# Surrogate-model predictions for possibly hypothetical materials

| formula | symmetry | case | method | result |
|---|---|---|---|---|
| FeGe32Pd2Pt14Rh7 | R-3 | - | ML-r²SCAN | estimated band gap E_g 0.00 eV |
| Sc8Nb3Ge5O7 | R-3m | - | ML-r²SCAN | ΔE_f -2.22 eV/atom |
| copper (Cu) | I41/amd, #141 | isolated Ge impurity | ML-r²SCAN | impurity solution energy relative to its pure element 0.07 eV |
| Zr2TaBeAl3Co4 | P-4, #81 | - | ML-r²SCAN | bulk modulus 158 GPa |